{"compound": "a-Zn0.6Hf0.4O0.85N0.37/GaN heterojunction", "method": "ML-r2SCAN with hybrid band edges", "remark": "a learned potential made the glass; this method failed a lab check", "electron barrier [eV]": 0.3}
{"compound": "a-Zr3N4/InAs heterojunction", "method": "ML-r2SCAN with hybrid band edges", "remark": "a learned potential made the glass; this method failed a lab check", "electron barrier [eV]": 1.5}
{"compound": "a-Hf0.8Gd0.2O1.63N0.18/GaN heterojunction", "method": "ML-r2SCAN with hybrid band edges", "remark": "a learned potential made the glass; this method failed a lab check", "electron barrier [eV]": 1.6}
{"compound": "a-Al0.7Ti0.3O1.41N0.16/GaN heterojunction", "method": "ML-r2SCAN with hybrid band edges", "remark": "a learned potential made the glass; this method failed a lab check", "electron barrier [eV]": 1.5}
{"compound": "a-MgTiO3/GaN heterojunction", "method": "ML-r2SCAN with hybrid band edges", "remark": "a learned potential made the glass; this method failed a lab check", "electron barrier [eV]": 1.0}
{"compound": "a-Hf0.9Ti0.1O2/GaN heterojunction", "method": "ML-r2SCAN with hybrid band edges", "remark": "a learned potential made the glass; this method failed a lab check", "electron barrier [eV]": 1.5}
{"compound": "a-ZrMgO3/GaN heterojunction", "method": "ML-r2SCAN with hybrid band edges", "remark": "a learned potential made the glass; this method failed a lab check", "electron barrier [eV]": 1.5}
{"compound": "amorphous Ti0.7P0.3O2.15 on GaN", "method": "ML-r2SCAN with hybrid band edges", "remark": "a learned potential made the glass; this method failed a lab check", "electron barrier [eV]": 1.2}
{"compound": "a-Lu0.6Sr0.4O0.79N0.34/4H-SiC heterojunction", "method": "ML-r2SCAN with hybrid band edges", "remark": "a learned potential made the glass; this method failed a lab check", "electron barrier [eV]": -0.4}
{"compound": "a-Ti0.8P0.2O2.1/InGaP2 heterojunction", "method": "ML-r2SCAN with hybrid band edges", "remark": "a learned potential made the glass; this method failed a lab check", "electron barrier [eV]": 0.9}
{"compound": "a-PTaO5/GaN heterojunction", "method": "ML-r2SCAN with hybrid band edges", "remark": "a learned potential made the glass; this method failed a lab check", "electron barrier [eV]": 2.1}
{"compound": "a-Ho0.6Ga0.4O1.5/GaN heterojunction", "method": "ML-r2SCAN with hybrid band edges", "remark": "a learned potential made the glass; this method failed a lab check; 4f levels left out", "electron barrier [eV]": 1.0}